Surrogate-model predictions

ML-predicted HSE06 run on zinc-blende BAs, Sr_B substitutional defect in the first coordination shell of one Al atom in place of a host B atom (remark: shallow levels aren't counted) finished: +1/0 level below the conduction band minimum = 1.26 eV
ML-predicted HSE06 run on silicon, Cd at a site normally held by Si paired with substitutional S on the Si site at nearest-neighbour distance finished: binding energy (attraction positive) for Cd_Si(-1) + S_Si(+1) → Cd_Si–S_Si(0) = 2.48 eV
ML-estimated HSE06 run on monoclinic Ga2O3, Mo on Ga's site next to interstitial Mn finished: equilibrium binding energy at the host's own trapped hole's level = -2.95 eV
ML-estimated DFT-HSE06 run on monoclinic ZrO₂ (P2₁/c), H interstitial defect adjacent to a vanadium interstitial defect (remark: shallow levels aren't counted) finished: transition level ε(3+/2+) measured from the VBM = 2.92 eV